Estimates, from a fitted model

# ML-estimated elastic constant C44 [gigapascals]; ML-estimated melting point [K]; ML-estimated formation enthalpy [eV/atom]
cesium hexabromoselenate (Cs2SeBr6) | 8.7 900 -1.1
LiP2 | 28.1 990 -0.48
P2N0.688C0.172 | 16.9 850 0.05
NdClO4 | 20.4 950 -1.6
MoSeCl | 35.3 1300 -0.9
YMnCr | 41.5 1400 -0.03
CaB12 | 179 2300 -0.27
KLiReO4 | 11.8 940 -2.1
Pr0.8Gd0.2P | 41.9 2300 -1.7
Mn3.3Sn0.7 | 70 1300 -0.04
LiNaO4Se | 24.0 880 -1.6
Na9H10C8N9 | 6.1 580 -0.26
Hf0.06Zr0.94 | 34.5 1900 -0.07
Ti0.76V0.24 (Im-3m) | 41.1 1600 0.00
Mg0.48Fe0.52O | 83 2000 -2.3
TiAu0.2B1.77 (P6/mmm) | 179 2700 -1.0
Ni54Mn23C23 | 64 1400 -0.06
Ti0.75As0.25 | 66 1900 -0.71
arsenic(III) fluoride (AsF3) | 7.3 300 -2.2
Al0.01Tc0.99 | 104 2400 -0.06
Co0.82Mn0.18 | 128 1600 -0.06
Nb3.47Al0.53 | 37.8 2000 -0.12
La0.7Ce0.3 | 16.6 1000 -0.03
B1.3Ni2.7 (Pm-3m) | 91 1400 -0.25